According to ML-r²SCAN+rVV10, the Sc_Te + Te_Sc antisite pair in Sc2Te2Se in R-3m (charge: 0) has an energy required to interchange two atoms on nearby lattice sites of 6.20 eV.